Estimates for ideal, clean interfaces

formula & method & remark & ideal work of separation [J m⁻²] \\
\hline
GaN (10$\bar{1}$0) (wurtzite structure)–La (001) interface & estimated r2SCAN+rVV10 & this method failed its lab check & 2.42 \\
P21/m Ir4Si5(001) on Fm-3m MgS(100) & estimated r2SCAN+rVV10 & this method failed a lab check: work of separation & 0.81 \\
VN (001) (rock salt structure)–Ca (001) interface & estimated r2SCAN+rVV10 & this method has passed no lab check, and failed one on pairs that react & 1.47 \\
orthorhombic NiSi (011) on a MoSi2-type TaNi$_2$ (001) substrate & estimated r2SCAN+rVV10 & - & 4.09 \\
cubic ScPd$_3$ (110) on a rhombohedral NaTmS$_2$ (0001) substrate & estimated r2SCAN+rVV10 & this method failed a lab check: work of separation & 1.24 \\
cubic Cs$_2$TeCl$_6$ (110) on a cubic Ge (111) substrate & estimated r2SCAN+rVV10 & - & 0.48 \\
cubic YMg (110) on a hexagonal Ta$_2$GaC (0001) substrate & estimated r2SCAN+rVV10 & - & 3.31 \\
hexagonal Sr (0001) on a tetragonal TaO$_2$ (101) substrate & estimated r2SCAN+rVV10 & - & 1.53 \\
Fm-3m YP(100) on Cmcm BaPd(010) & estimated r2SCAN+rVV10 & - & 0.76 \\
orthorhombic MoP$_2$ (010) on a hexagonal Mg (0001) substrate & estimated r2SCAN+rVV10 & - & 1.54 \\
cubic CdTe (110) on a hexagonal BaAgSb (10$\bar{1}$0) substrate & estimated r2SCAN+rVV10 & - & 0.72 \\
bcc V (100) on an orthorhombic LaRh (010) substrate & estimated r2SCAN+rVV10 & - & 2.47 \\
fcc Ni (110) on a tetragonal Ba$_4$Sb$_2$O (001) substrate & estimated r2SCAN+rVV10 & this method failed a lab check: work of separation & 1.77 \\
hexagonal Ta$_4$AlC$_3$ (0001) on a CrB-type TaB (010) substrate & estimated r2SCAN+rVV10 & - & 5.87 \\
Pb(001) on Si-ended W5Si3(110) (W5Si3 structure) & estimated r2SCAN+rVV10 & this method has passed no lab check, and failed one on pairs that react & 1.09 \\
Pm-3m TmTl(110) on Cmcm ZrGe2(010) & estimated r2SCAN+rVV10 & - & 2.43 \\